Throughout this document, values are a machine-learned model's estimates of what the named functional would produce, not calculations or measurements. Some random noise has been added.

The short answer is that the ML-predicted HSE06 neutral-state binding energy for a pair of adjacent defects in 1L MoSe₂ comprising an adsorbed Cr atom and a single Ta adatom is 1.5 eV.
For the binding energy (energy released on pairing) for neutral pair from neutral constituents of C_{Ti}-v_{Ti} in anatase TiO₂ (No. 141), ML-predicted HSE06 yields 0.7 eV.
The entry for the P_O-Y_Ge complex in α-quartz GeO2 (P3121) records the ML-predicted HSE06 association energy (neutral pair from neutral constituents, energy cost of separating the pair) as 3.0 eV.
For the N_i-Ba_Al associate in θ-aluminium oxide (C2/m, #12), we find the ML-predicted HSE06 pair binding energy for neutral defects (energy cost of separating the pair) to be 1.5 eV.
